Surrogate-model predictions

Within surrogate r2SCAN+rVV10, Sr (10-11) (P6₃/mmc) on TaSi₂ (0001) (P6₄22) is found to have a work of separation of 1.83 J/m².

Within surrogate r2SCAN+rVV10, Mg₂Sn (110) (Fm-3m) on Lu₂Ti₂O₇ (110) (Fd-3m) is found to have a work of separation of 1.04 J/m².